These calculated values have been blurred a little, so none is exact.

When the complex formed by an O vacancy defect and a Zr vacancy defect in ZrSiO$_4$ (zirconium silicate) (I4$_1$/amd) (remark: v_O–v_Zr(-4) may not be converged) is treated with approximate HSE06, the metastable (-3/-4) thermodynamic transition level below the conduction band edge is about 2.35 eV.
The binding energy of the complex (neutral defects, energy released on pairing) that approximate HSE06 assigns to O on N's site next to Si on N's site in β-Si3N4 (P63/m) (remark: the host may rearrange around O_N(0)) is about 1.83 eV.
The predicted lowest energy found at a separation of 4.05 Å relative to the nearest-neighbor pair (charge state -3) for C on O's site next to Ga on Zr's site in monoclinic ZrO2 (P21/c), using approximate r2SCAN, is about 0.60 eV.
Turning to monolayer ZrS$_3$ supported on Ir(111) (remark: the sheet didn't stay whole), the approximate r2SCAN+rVV10 ideal work of separation (unrelaxed) amounts to 2.0 J/m2.
The approximate r2SCAN+rVV10 with HSE06 band edges number for the ΔE$_c$ (film relative to the substrate) of the C2/m In$_2$Ge$_2$O$_7$(010)/P-3m1 SrMg$_2$As$_2$(0001) heterojunction is about -1.13 eV.
At the approximate r2SCAN level, the E$_{seg}$ per defect for a Σ3(112) Ir grain boundary co-doped with H at interstitial position 1 and Si on the small-volume Ir site is about -0.84 eV.
